Machine-learning estimates, not calculations

Within ML-predicted r2SCAN+rVV10, the P-1 Bi4O7(010)/Fm-3m tin telluride (111) interface is found to have a W_sep of 1.27 J/m^2.